B7TlZr4 (space group P-6m2, hexagonal) | ML-r2SCAN | Poisson's coefficient ν: 0.19
HfScTa3Ti28 (space group Cmme, orthorhombic) | ML-r2SCAN | Poisson's coefficient ν: 0.34
Ge2PdNiIr2Al3 (space group Amm2) | ML-r2SCAN | Poisson's coefficient ν: 0.33
Gd3Sn7 (space group Cmmm, orthorhombic) | ML-r2SCAN | Poisson's coefficient ν: 0.27
BiIn4SeTe2 (space group P2/m, monoclinic) | ML-r²SCAN+rVV10 | Poisson's coefficient ν: 0.31
W8Ni (space group I4/mmm) | ML-r2SCAN | Poisson's coefficient ν: 0.30
CaMgPd5Cu2 (space group P4/mmm) | ML-r2SCAN | Poisson's coefficient ν: 0.35
MnNi3B6Rh8 (space group I4/mmm) | ML-r2SCAN | Poisson's coefficient ν: 0.33